Estimated by a model fitted to DFT

Compound  Method  Work of separation W$_{sep}$ [J/m2]
orthorhombic Fe$_3$Al$_2$Si$_4$(001) on top of orthorhombic AuSn$_4$(110)  ML-predicted r2SCAN+rVV10  2.23
tetragonal MnO$_2$(100) on top of cubic GeTe(110)  ML-predicted r2SCAN+rVV10  1.04